Task: estimate the ML-HSE06 hybrid DFT result for K$_\text{Ra}$ in Ra$_{2}$OTe (space group P4/nmm, No. 129) (remark: further charges may be stable).
Answer: charge-state transition level (0/-) referenced to the VBM 0.22 eV